| Compound | Space group | System | Method | Remark | Result |
|---|---|---|---|---|---|
| CdSe(10-10) [P63mc] on Bi2TeO6(010) [Cmce] | - | - | ML-r2SCAN+rVV10 | this method failed a lab check | work of interfacial separation 0.78 J/m^2 |
| Fm-3m TbN(100) on P63/mmc Na3Sb(0001) | - | - | ML-r2SCAN+rVV10 with HSE06 band edges | 4f levels left out | valence band offset of the film with respect to the substrate -0.29 eV |
| AgAl5Te8 (110) surface | F-43m | from the bulk band edges | ML-hybrid DFT (HSE06) | - | IP 5.29 eV |
| Ru2B3 contact to CdS(0001) | - | - | ML-r2SCAN with HSE06 band edges | this method failed a lab check | electron Schottky barrier 0.07 eV |
| Cs2CdSiSe2S2 | Fmm2 | vacancy on the sulfur sublattice, in the growth limit that most favours this defect | ML-r2SCAN with HSE06 band edges | further charges may be stable | formation energy ΔE_f with the Fermi level at the center of the bandgap 1.26 eV |
| KNa5(O2)3 | Amm2 | neutral O vacancy, O-rich | ML-DFT (r2SCAN) | - | energy of formation 0.65 eV |
| SiC | F-43m | interstitial silver atom | an ML model of the study of a defect (r2SCAN, against HSE06's band edges) | further charges may be stable | defect formation energy at mid-gap under the most favorable growth conditions 8.32 eV |
| Na4CdP2 | Pmn21 | - | ML-r2SCAN+rVV10 | - | bulk modulus 32.0 GPa |
| a-S0.53Ga0.28Si0.14As0.05 | - | - | an ML model of a learned potential | - | dens. 2.91 g/cm³ |
| a-P0.61Zr0.39O2.3 | - | - | ML-DFT (r2SCAN) | a learned potential made the glass | ε_s 8.8 |
| Ba3La(CN2)2F5 | Cm | interstitial barium diffusion, ion charge: 2, path: the easiest | ML-HSE06 on a learned potential's paths | - | migration energy barrier 0.86 eV |
| Dy8Si4SnSe2O19 | Pmn21 | - | ML-DFT (r2SCAN) | - | static relative permittivity 17.6 |